These calculated values have been blurred a little, so none is exact.

With exchange and correlation described by approximate r2SCAN+rVV10 with HSE06 band edges, the valence band lineup (film measured from the substrate) for Cmc21 Cs2Se3(110) on Immm Na2PtO2(011) is about -0.2 eV.
For reference, the approximate r2SCAN+rVV10 with HSE06 band edges valence band lineup (film measured from the substrate) for Fm-3m ZrO2(110) on Pna21 MgGeN2(010) is -1.86 eV.
The valence band lineup (film measured from the substrate) obtained with approximate r2SCAN+rVV10 with HSE06 band edges for the Sb2Te2Se(0001)/La2Zr2O7(110) interface is about 2.28 eV.
In this work, the valence band lineup (film measured from the substrate) for the Lu2WO6(001)/PbSe(110) interface at the approximate r2SCAN+rVV10 with HSE06 band edges level is about -3.50 eV.
Applied to Fm-3m Mg2Si(110) on F-43m AlSb(110), approximate r2SCAN+rVV10 with HSE06 band edges gives the valence band lineup (film measured from the substrate) as about 0.4 eV.
We report the approximate r2SCAN+rVV10 with HSE06 band edges valence band lineup (film measured from the substrate) for the PbS(100)/AlSb(110) interface as -0.33 eV.
Within the approximate r2SCAN+rVV10 with HSE06 band edges approximation, the valence band lineup (film measured from the substrate) for the NdPO4(001)/SrIn2P2(0001) interface (remark: 4f levels left out) takes the value about -4.65 eV.
The value we adopt for the approximate r2SCAN+rVV10 with HSE06 band edges valence band lineup (film measured from the substrate) of the Bi2O2Te(101)/trigonal La2O3(01-11) interface is about 2.4 eV.
Within approximate r2SCAN+rVV10 with HSE06 band edges, the valence band lineup (film measured from the substrate) for the monoclinic Ga2O3(100)/ZnF2(101) interface comes to 1.04 eV.
The predicted valence band lineup (film measured from the substrate) for R3m BaTiO3(11-20) on Pnma SrSnO3(001), using approximate r2SCAN+rVV10 with HSE06 band edges, is about -0.31 eV.
